Learned estimates of DFT results for possibly hypothetical materials (not calculations):

ML-DFT (r2SCAN) run on Nd2Zr18Al3In4 in I4mm, (001) surface finished: work function = 3.11 eV
ML-DFT (r2SCAN) run on (11-20) SrNiCuIn surface in No. 160 finished: work function = 3.46 eV
ML-DFT (r2SCAN) run on (010) ZrNi3P2 surface in No. 12 finished: work function = 4.39 eV
ML-DFT (r2SCAN) run on Sn2Ge in C2/m, (100) surface finished: work function = 4.50 eV
ML-DFT (r2SCAN) run on (20-21) ScZnSi surface in No. 189 finished: work function = 4.08 eV
ML-DFT (r2SCAN) run on (10-11) Pr10ZrV2Ga6 surface in No. 146 finished: work function = 2.94 eV
ML-DFT (r2SCAN) run on (112) Zn4Fe8Ge3 surface in No. 139 finished: work function = 4.33 eV
ML-DFT (PBEsol) run on (114) Ti4Pt3 surface in No. 139 finished: work function = 4.20 eV
ML-DFT (r2SCAN) run on (102) CaPdHg5 surface in No. 123 finished: work function = 3.69 eV
ML-DFT (r2SCAN) run on LaLuPt in P4/nmm, (001) surface finished: work function = 2.50 eV
ML-r2SCAN+rVV10 run on (201) Ba2Cu2SbO6 surface in No. 12 finished: work function = 3.76 eV
ML-DFT (r2SCAN) run on (211) ZrInCu2 surface in No. 225 finished: work function = 4.07 eV